Formula; Space group; Functional; Cohesive energy [eV atom⁻¹]
YTiCo5Si3B2; P63/mmc; ML-r²SCAN; 5.48